formula & space group & case & theory & E$_{form}$ [eV] \\
\hline
InBiS3 & Cmc21 & neutral S vacancy, S-rich & ML-HSE06+D3 & 2.02 \\
Y3Tl3In2S12 & P2 & neutral S vacancy, S-rich & ML-DFT (r2SCAN) & 0.83 \\
La6W5 & Immm & neutral La vacancy, La-rich & ML-DFT (r2SCAN) & 1.57 \\
calcium hafnium osmium oxide Ca2HfOsO6 & Fm-3m & neutral V(O) center, O-rich & ML-DFT (PBEsol) & 4.74 \\